This document contains no calculations or measurements, only machine-learned estimates of what each named method would give. Some random noise has been added.

ML-estimated hybrid DFT (HSE06) E<sub>bind</sub> (neutral defects, positive if bound) for the Be<sub>Si</sub>–Pd<sub>Si</sub> pair in silicon-I: 1.3 eV.
Modelling a vacancy with one C and two Ga on neighbouring lattice sites in diamond cubic Si (Fd-3m) with ML-estimated hybrid DFT (HSE06), one finds that the total association energy (energy released when the vacancy and all dopants come together, all species neutral) is 3.43 eV.
ML-estimated hybrid DFT (HSE06) puts the pair binding energy (neutral pair from neutral constituents, positive means attraction) for a defect pair of Fe at a substitutional site and W at a substitutional site in Ge (germanium) at 1.9 eV.
For the E$_{bind}$ for neutral pair from neutral constituents (energy cost of separating the pair) for the $\mathrm{Bi_{Ge}}$-$\mathrm{Sn_{Ge}}$ complex in Ge, the ML-estimated hybrid DFT (HSE06) value is 0.44 eV.
Result for the W<sub>Ge</sub>-Zr<sub>Si</sub> complex in zinc blende SiGe (alloy with ordered site occupancy), ML-estimated hybrid DFT (HSE06) level, binding energy (neutral pair from neutral constituents, positive if bound): 2.03 eV.
We report the ML-estimated hybrid DFT (HSE06) binding energy (positive if they attract) (between neutral defects) for Sc on Ge's site next to interstitial Al in zinc-blende SiGe (F-43m, an ordered alloy) as 3.7 eV.
Note that the ML-estimated hybrid DFT (HSE06) pair binding energy (neutral pair from neutral constituents, energy cost of separating the pair) for the complex formed by a substitutional N impurity at the Si site and a substitutional Ru impurity at the Ge site in zincblende Si0.5Ge0.5 (chemically ordered alloy) is 1.7 eV.
We consider a monovacancy with two Sn substituted in its first shell in silicon, for which the ML-estimated hybrid DFT (HSE06) total binding energy (fully separated minus clustered, neutral charge states throughout) is 2.0 eV.
